Rough figures, taken from calculations and perturbed at random

monoclinic HfO2 [P21/c], Ca_Hf-Ta_Hf pair by approximate HSE06 => binding energy (attraction positive) for Ca_Hf(-2) + Ta_Hf(+1) → Ca_Hf–Ta_Hf(-1) 0.53 eV
HfZrO4 [Pc], single Al atom replacing Hf next to Al at a site normally held by Hf, an ordered alloy by approximate HSE06 (remark: the host may rearrange around Al_Hf–Al_Hf(0)) => binding energy of the neutral pair 1.82 eV